## Ni3O (#167)
ML-r²SCAN+rVV10 results
incompressibility: 195 GPa

## Ba2SiS4 (#5)
ML-r2SCAN results
incompressibility: 35.0 GPa